Surrogate-model predictions

[ML-predicted hybrid DFT (HSE06)] o-HfO2 (space group Pca2_1, no. 29), H–Br complex (H_i–Br_O): binding energy for Fermi level at the host's own trapped hole's level (energy cost of separating the pair) = -0.3 eV
[ML-estimated hybrid DFT (HSE06)] BN (space group F-43m), Si on B's site next to interstitial Li: binding energy for EF = Ev + Eg/2 (energy cost of separating the pair) = -0.57 eV
[ML-hybrid DFT (HSE06)] c-Si, Co–Sb complex (Co_i–Sb_Si): binding energy for EF = Ev + Eg/2 (energy cost of separating the pair) = -0.46 eV
[surrogate hybrid DFT (HSE06)] 4H-SiC (space group P63mc), interstitial K next to interstitial N: binding energy for K_i^{•} + N_i^{•} → (K_i-N_i)^{••} (energy cost of separating the pair) = 0.09 eV
[estimated hybrid DFT (HSE06)] Cu2O (space group Pn-3m, no. 224), interstitial Ga diffusion, cuprite, charge state +3: migration barrier = 0.52 eV
[ML-DFT (r2SCAN)] C (space group Fd-3m, no. 227), interstitial As diffusion, diamond-cubic, charge state -1: migration barrier = 5.17 eV
[surrogate hybrid DFT (HSE06)] wurtzite AlN, Zn–Ba complex (Zn_Al–Ba_Al) (remark: shallow levels aren't counted): (0/1+) defect level above the top of the valence band = 0.71 eV
[estimated hybrid DFT (HSE06)] 2H-WS2 (space group P6_3/mmc, no. 194), vacancy–Na complex (Vac_W–Na_W): binding energy for Na_W′ + Vac_W′ → (Na_W-Vac_W)′′ (energy cost of separating the pair) = 1.95 eV
[ML-estimated hybrid DFT (HSE06)] sinoite (Si2N2O), Sn–Nb complex (Sn_Si–Nb_Si): binding energy for Nb_Si′ + Sn_Si′ → (Nb_Si-Sn_Si)′′ (energy cost of separating the pair) = 0.32 eV
[estimated hybrid DFT (HSE06)] α-quartz SiO2, Nb–C complex (Nb_Si–C_Si): binding energy for neutral pair from neutral constituents (energy cost of separating the pair) = 0.98 eV
[surrogate DFT (r2SCAN)] SnO (space group P4/nmm), Mg migration by the interstitial mechanism, tetragonal, charge +2: migration barrier = 0.65 eV
[ML-predicted hybrid DFT (HSE06)] zircon-type HfSiO4, C–B complex (C_O–B_Si) (remark: shallow levels aren't counted): (2-/1-) defect level above the top of the valence band = 4.57 eV
[ML-estimated hybrid DFT (HSE06)] rhombohedral LaAlO3 (space group R-3c), W on Al's site next to interstitial Na: binding energy for W_Al′ + Na_i^{•} + e⁻ → (W_Al-Na_i)′ (energy cost of separating the pair) = 0.47 eV
[ML-estimated hybrid DFT (HSE06)] rutile SnO2 (space group P4_2/mnm, no. 136), N–Mo complex (N_O–Mo_Sn) (remark: shallow levels aren't counted): (5+/6+) defect level above the top of the valence band = 0.13 eV
[ML-predicted hybrid DFT (HSE06)] wurtzite GaN (space group P6_3mc, no. 186), Ni–Zn complex (Ni_i–Zn_Ga): binding energy for Zn_Ga′ + Ni_i^{•} → (Zn_Ga-Ni_i)^{×} (energy cost of separating the pair) = 0.95 eV
[ML-hybrid DFT (HSE06)] ZrO2 (space group P2_1/c, no. 14), interstitial Al diffusion, monoclinic, charge state +3: migration barrier = 2.19 eV